Surrogate-model predictions

[estimated HSE06] monoclinic ZrO2, Mo on Zr's site next to S on O's site (remark: shallow levels aren't counted): (+4/+2) level measured from the valence band maximum = 1.48 eV
[ML-estimated HSE06] monoclinic HfO2, Ti_Hf-Mn_i pair: binding energy (positive if they attract) (Ti_Hf(-1) + Mn_i(-1) → Ti_Hf–Mn_i(-2)) = 0.25 eV
[ML-estimated HSE06] alpha-Al2O3 in R-3c, nearest-neighbor pair of a missing aluminum atom and bromine on the oxygen site: reaction energy gain for Br_O(+1) + v_Al(+1) → Br_O–v_Al(+2) = 3.24 eV
[ML-estimated HSE06] 3C-SiC, mobile interstitial N with charge +3: diffusion barrier = 2.63 eV
[estimated HSE06] AlAs in F-43m, Ni hopping via vacancies, zinc-blende, on Al's site, paired with a vacancy of Al, charge -2: diffusion barrier = 1.97 eV
[ML-HSE06] bixbyite In2O3, N replacing an O atom next to a Sc atom occupying an In site: energy released by the reaction N_O(-1) + Sc_In(0) → N_O–Sc_In(-1) = -0.23 eV
[ML-HSE06] molybdenite (MoS2) in P63/mmc, nearest-neighbour pair of one Al atom in place of a host Mo atom and Sr at a site normally held by Mo (remark: shallow levels aren't counted): transition level above valence band (-1/-2) = 0.64 eV
[estimated r2SCAN] ZnO in P63mc, boron migration by the interstitial mechanism, wurtzite, charge -1: energy barrier for diffusion (excluding formation) = 1.33 eV